A fitted model's guesses for possibly hypothetical materials.

ML-HSE06 + spin-orbit coupling predicts that Hg0.4375Zn0.25Cd0.3125Se/AlAs1−xSbx (x = 0.875), strained to In0.875Al0.125As (001) (remark: this method failed a lab check) has an electron barrier from Hg0.4375Zn0.25Cd0.3125Se into AlAs0.125Sb0.875 of 1.5 eV.

ML-r²SCAN gives Ge3Pt4Y (space group R3) a shear modulus G of 27 GPa.

ML-r²SCAN gives In2Pd2Zn (space group P-3m1) a bulk modulus K of 111 GPa.

ML-r²SCAN+U predicts that SbCoCrO5 (space group P1) has a mh* of 7 m0.

ML-r²SCAN gives Fe15Bi16MoO48 (space group R3) an E_form of -1.5 eV atom⁻¹.

ML-r²SCAN+rVV10 predicts that Cu(111) grown on BaAgSb(0001) (remark: this method failed a lab check) has a work of interfacial separation of 0.8 J m-2.

ML-r²SCAN predicts that B6BaHoRe (space group Pm) has a shear modulus G of 119 GPa.

ML-r²SCAN gives ordered Ti0.5Zr0.5C(001) surface (space group I4_1/amd) an electron work function of 4.3 eV.

ML-r²SCAN predicts that Ca4PdPt(11-2) surface (space group C2/c) has an electron work function of 2.9 eV.

ML-r²SCAN+rVV10 predicts that the (011) surface of Sc2Si2Te3Se3 (space group P1) has an ionisation energy of 5.6 eV.

ML-r²SCAN predicts that C2SSe2Y6(001) surface (space group C2/m) has an energy of hydrogen adsorption with the regularized-restored SCAN (r²SCAN) functional of -1.3 eV.

ML-r²SCAN gives Ag2CoLa6Ni (space group P-1) an ωp of 2.3 eV.

ML-r²SCAN gives MgNb2O6 (space group Pa-3) (remark: without LO-TO splitting) a highest phonon wavenumber at q = 0 (without LO–TO splitting) of 916 cm⁻¹.

ML-r²SCAN+rVV10, quasi-harmonic to first order predicts that C16H16N2O2S (space group P-1) has an average linear CTE at 300 K (r2SCAN) of 22 ppm/°C.

ML-r²SCAN gives Ru5WZn6 (space group Immm) an ωp of 3.9 eV.

ML-r²SCAN predicts that the InMo/a-ZrO2 interface (remark: a learned potential made the glass) has a W_sep (unrelaxed) of 0.7 J m-2.